1. Sm6CdIn5Ag4 (C2/m): ML-r²SCAN ω_p 2.47 eV
2. La7ZnIn2Fe2Co (P-1): ML-r²SCAN ω_p 1.90 eV
3. TlSi6 (P-3m1): ML-r²SCAN+rVV10 ω_p 3.44 eV
4. VNiO2 (P4mm): ML-r²SCAN ω_p 2.12 eV
5. Sc4RuRh2Al (R-3m): ML-r²SCAN ω_p 3.78 eV
6. Zr2AuAl (P21/m): ML-r²SCAN ω_p 3.62 eV
7. Ni3Sn5Sb (P2/m): ML-r²SCAN ω_p 4.77 eV
8. SrPdBiZn (R3m): ML-r²SCAN ω_p 4.21 eV
9. Hf2RuTe4 (C2/m): ML-r²SCAN ω_p 2.15 eV
10. Al5CdCu7Au (P6/mmm): ML-r²SCAN ω_p 5.55 eV
11. Y3Ti15GaIr18 (Cmc21): ML-r²SCAN ω_p 2.03 eV
12. Y2Ru3Al (P63/mmc): ML-r²SCAN ω_p 3.33 eV
13. Sm2RhGe2 (C2/m): ML-r²SCAN ω_p 2.54 eV
14. PdAuSn4 (Fm-3m): ML-r²SCAN ω_p 6.13 eV
15. Cr5Pt (P4/mmm): ML-r²SCAN ω_p 2.99 eV
16. Sc2CoAu9 (P4/mmm): ML-r²SCAN ω_p 3.73 eV